Estimates, from a fitted model

Columns: ML-estimated band gap E_g [electronvolts]; ML-estimated melting point [K]; ML-estimated characteristic Debye temperature [K]
ZnCd3S2I4: 2.82, 909, 140
OsNaCl3: 1.78, 647, 160
Cd2.88Mn0.12Sb2: 0.44, 739, 150
Zn5.01GaSn0.99O8: 3.06, 1870, 430
Al0.9In1.1Se3: 2.30, 1188, 210
Hg2SbI5: 2.04, 546, 100
PtCoBa3O6: 2.09, 1793, 310
Bi0.95Sb1.05YO4Cl: 2.28, 1333, 320